# Properties predicted by machine learning for materials that may not exist

[ML-r2SCAN meta-GGA] ScV2Ga4 [Pnma]: E_form = -0.44 eV atom⁻¹
[ML-r2SCAN+rVV10] Fm-3m KI(100) on Fm-3m ZrN(100) (remark: this method failed a lab check): work of separation per unit area = 0.45 J m⁻²
[ML-r2SCAN+rVV10 with HSE06 band edges] CdSe [F-43m], Br incorporated on the Se sublattice (remark: further charges may be stable): (+1/0) CTL above the VBM = 1.49 eV
[ML-HSE06 hybrid DFT] LiMgCaH5 [C2/c]: estimated Eg = 4.14 eV
[ML-HSE06 hybrid DFT] Y2S2(CN2) [P6_3/mmc], (11-22) slab, from the bulk band edges: valence band maximum below the vacuum level = 6.43 eV
[ML-r2SCAN meta-GGA] Mn3Zn11 [Cmmm]: estimated Eg = 0.00 eV
[ML-r2SCAN+rVV10 with HSE06 band edges] ScAl3(110)/GaSb(110) stack (remark: this method failed a lab check): electron Schottky barrier = 0.57 eV
[ML-r2SCAN meta-GGA] fcc Rh, dilute limit of Zn doping: heat of solution ΔH_sol from the pure element = -0.59 eV
[ML-r2SCAN meta-GGA] RaTi6O13(111) surface [P4/nmm]: valence band maximum below the vacuum level = 6.73 eV
[ML-r2SCAN+rVV10] Rh2InGa [P4/mmm], (102) surface: vacuum work function = 4.83 eV
[ML-GGA-PBEsol] RbNaMgTa3P5O22 [P1]: bulk elastic modulus = 54 GPa